ML-r²SCAN+rVV10 with HSE06 band edges gives zinc cyanamide (110) with a zinc silicon nitride (010) overlayer a valence offset (film less substrate) of 0.13 eV.
ML-r²SCAN+rVV10 with HSE06 band edges predicts that silver copper sulfide (001) with a silver chloride (100) overlayer has a valence offset (film less substrate) of -1.06 eV.
ML-r²SCAN+rVV10 with HSE06 band edges predicts that R-3 CaSnF6(01-12) on I4/mmm Ca4Sb2O(001) has a valence offset (film less substrate) of -7.00 eV.
ML-r²SCAN+rVV10 with HSE06 band edges gives R-3 MgPdF6(01-12) on R-3m Bi2Te2Se(0001) a valence offset (film less substrate) of -3.76 eV.
ML-r²SCAN+rVV10 with HSE06 band edges gives F-43m GaN(100) on F-43m AgI(110) a valence offset (film less substrate) of -1.04 eV.
ML-r²SCAN+rVV10 with HSE06 band edges predicts that gallium arsenide (111)A with a KTbS₂(0001) overlayer, fit 3 (remark: 4f levels left out) has a valence offset (film less substrate) of 0.73 eV.
ML-r²SCAN+rVV10 with HSE06 band edges gives niobium pentoxide (001) with an indium(I) bromide (010) overlayer a valence offset (film less substrate) of 3.85 eV.
ML-r²SCAN+rVV10 with HSE06 band edges gives yttrium borate (100) with a cubic germanium telluride (100) overlayer a valence offset (film less substrate) of 4.09 eV.